Estimated by a model fitted to DFT

According to surrogate HSE06, the Ag_C-P_C complex in C [Fd-3m] (remark: shallow levels aren't counted) has a position of the +1/0 level above the VBM of 0.45 eV.
According to ML-HSE06, a complex of Ga in place of one Zr atom and W on the Zr site in zircon-type ZrSiO4 (remark: shallow levels aren't counted) has a E(+2/+1) − E_VBM of 0.11 eV.
At the surrogate r2SCAN level, Zr on Ag moving with a neighbouring V_Ag in fcc Ag shows a migration barrier of 0.82 eV.
At the ML-HSE06 level, Be on the Ga sublattice and one Y atom in place of a host Ga atom side by side in wurtzite GaN (remark: shallow levels aren't counted) shows a E(0/-1) − E_VBM of 0.57 eV.
At the estimated HSE06 level, Hf on interstitial sites with charge +4 in Y3Al5O12 [Ia-3d] (garnet) shows a migration energy of 1.64 eV.
At the ML-HSE06 level, a nearest-neighbor pair of a Ni interstitial and substitutional Sc on the Zn sublattice in zinc-blende ZnSe shows a fixed-charge binding energy (q = +2) of -0.32 eV.
According to ML-HSE06, the Fe interstitial adjacent to Ta occupying one Mo site in 2H-MoS2 [P63/mmc] has an energy released by the reaction Ta_Mo(-1) + Fe_i(+1) → Ta_Mo–Fe_i(0) of 0.53 eV.
According to surrogate r2SCAN, Ru_C with a neighbouring V_C in rock-salt TiC has a migration barrier of 4.91 eV.